compound	symmetry	system	method	IP [eV]
Cs10CrAs14O4I2	P1	(011) surface, from the bulk band edges	ML-r2SCAN+rVV10	3.3
(110) monoclinic P2 Se2 Te1 surface	C2/m	from the bulk band edges	ML-r2SCAN+rVV10	5.1
Ga2MoO6	Pbcn	(310) surface, from the bulk band edges	ML-HSE06	9.1
orthorhombic CaSb<sub>2</sub>O<sub>6</sub> (calcium metaantimonate)	Pnma	(011) facet, from the bulk band edges	ML-r²SCAN	7.1
Na2PbO2	Pbcn	(110) surface, from the bulk band edges	ML-r²SCAN	4.4
(010) orthorhombic Cs2 Ga2 O15 Te5 Zn1 surface	Cmc2<sub>1</sub>	from the bulk band edges	ML-r²SCAN	5.2
(100) cubic Al2 Hg1 Se4 surface	Fd-3m	from the bulk band edges	ML-HSE06	6.2
Ca2SnS4	Pbam	(110) surface, from the bulk band edges	ML-HSE06	5.5
Be7Ru(BO3)6	R-3	(10-10) surface, from the bulk band edges	ML-r²SCAN	6.4
orthorhombic Gd<sub>2</sub>W<sub>3</sub>O<sub>12</sub> (gadolinium tungstate)	Pbcn	(010) facet, from the bulk band edges	ML-r2SCAN+U	9.1
Y3Ga5O12	Ia-3d	(100) surface, from the bulk band edges	ML-HSE06	7.9
(02-21) rhombohedral N6 Th1 Y2 Zr2 surface	R3m	from the bulk band edges	ML-HSE06	3.5
(110) tetragonal Be2 Ge1 La2 O7 surface	P-42<sub>1</sub>m	from the bulk band edges	ML-HSE06	6.8
cubic BaHfF<sub>6</sub> (barium hexafluorohafnate)	Fm-3m	(110) facet, from the bulk band edges	ML-r²SCAN	9.7
(100) tetragonal Ag2 Al5 Li3 S10 surface	I4/mmm	from the bulk band edges	ML-HSE06	5.8
TiCdAl2As4	I-4	(102) surface, from the bulk band edges	ML-HSE06	5.5